Learned estimates of DFT results for materials that may not exist (not simulated directly)

compound, space group, system, method, work function φ [eV]
Pd4CuIn, C2/m, (010) surface, ML-r2SCAN meta-GGA, 4.67
(102) Cd1 Hg2 Re1 Ti1 surface, P21/c, -, ML-DFT (PBEsol), 4.27